Estimates for ideal, clean interfaces

{"formula": "MgCN2(01-12) [R-3m] on top of Ba2ZrS4(001) [I4/mmm]", "xc": "ML-predicted r2SCAN+rVV10", "interfacial work of separation [J/m²]": 0.75}
{"formula": "Fm-3m YSe(100) on Cmcm Nb2B3(010)", "xc": "ML-predicted r2SCAN+rVV10", "interfacial work of separation [J/m²]": 1.85}